Estimates, from a fitted model

For each compound: ML-estimated Debye temperature Θ_D [K]; ML-estimated maximum zone-centre phonon frequency [cm⁻¹]
Se2Cr3As3: 290 298
BaMgTeO: 220 547
CePt3: 230 171
Si1.47Ta2V2.53: 380 373
Ca8Mn3N8: 450 747
KGaTe2: 160 227
LaTaNb: 160 218
RhC2: 530 1125
Ga10Fe2Ce: 320 305
NbZnNi2As2: 320 296
YbRh: 210 160
Pb1.2Bi0.8Pd: 150 150
Ce0.4La2.6Bi4Pt3: 180 171
BaIrSi3 (I4mm): 340 384
ErCdSn: 240 173
Y3Fe: 230 181
Ti2AlC0.4N0.6: 730 643
BPd3Rh2: 310 458
MoHoGe: 300 260
Co2Mn0.819Ir0.091Si0.93: 490 342
PtSeO: 240 505
Pd0.07Rh0.93: 460 243
VFe0.984Mg0.246Te3: 180 290
BaPd2O2: 260 544